According to ML-r2SCAN shifted to the HSE06 gap, bismuth indium zirconium oxide (BiInZrO5) (space group C2/c, monoclinic) has an α at 589 nm (direct transitions only) of 0 per μm.